Estimates, from a fitted model

For each compound: ML-estimated band gap [eV]; ML-estimated formation enthalpy [eV/atom]; ML-estimated total thermal conductivity [W/(m K)]; ML-estimated microhardness [gigapascals]
Na0.8Li0.2ClO2 = 3.52, -0.79, 1.46, 1.08
CrAgTe2 = 0.04, -0.32, 0.64, 1.38
AuOBr0.61Cl0.39 = 1.52, -0.16, 2.18, 1.78
Ge0.98Mn0.02S = 1.50, -0.36, 1.99, 1.41
C18H42Bi2Br0.27I8.73N3 = 1.71, -0.10, 1.41, 1.32
NiGe0.2C1.8S2N2 = 2.47, 0.10, 4.34, 3.13
Ca2.9Sr0.1Mn2Ge3H2O12 (P4_2/n, #86) = 3.58, -2.33, 1.99, 4.94
SnSe1.25S0.75 = 1.48, -0.47, 3.92, 1.67
Cs0.4Sr0.998Ce0.001PO4.601 = 5.74, -2.76, 1.44, 3.56
Li2NaAlBr6 = 5.74, -1.70, 0.58, 0.80
CeBN2Br = 2.81, -1.67, 4.61, 5.7
Rb2Ge(PSe3)2 = 1.86, -0.62, 0.74, 1.04
La1.38Bi0.62S3 = 1.42, -1.76, 0.84, 2.30
In2C2H2TeO11 = 4.18, -1.45, 2.23, 3.10
AsP0.3Sb0.7Ru (Pmn2_1, #31) = 0.56, -0.34, 9.4, 8.0
K10Mg4Ge4S17 = 3.33, -1.29, 1.23, 1.65
KGa4AgPt2O9 = 2.30, -1.61, 2.97, 7.5
RbSmSiS4 = 3.49, -1.67, 1.02, 2.37
LiBr0.05Cl0.95 = 8.78, -2.10, 2.50, 0.331
TmFO = 7.12, -4.23, 5.4, 5.9
LuOBr0.6Cl0.4 = 5.71, -3.28, 3.79, 3.12
RbNb3Se0.16Te1.84O12 = 3.44, -2.22, 1.28, 4.87
MgCrCuS3 = 1.45, -0.99, 1.29, 3.14
MnPbS2 = 1.33, -0.74, 1.14, 1.32
CaZnSiS4 = 3.96, -1.36, 1.68, 3.19
Cmce As0.91P0.09 = 0.40, 0.01, 3.60, 2.58
Zn3Cd2I4Br6 = 4.02, -0.95, 0.72, 0.68
Ru0.3Ir0.7S1.92 = 0.78, -0.52, 10.6, 8.3
Na3Nd3In15AsSe27 = 1.62, -0.94, 0.92, 2.17
Rb2V2.5Al0.5O8 = 2.59, -2.53, 1.58, 3.85
Cs2K2SiSb4Se10 = 1.60, -0.72, 0.419, 0.92
InAs0.83N0.17 = 0.32, -0.20, 7.1, 3.79